Calculated results with some random noise added

monoclinic HfO2 (P21/c), vacancy on the O sublattice next to a single C atom replacing O; approximate HSE06; binding energy of the pair in charge state -2: 0.27 eV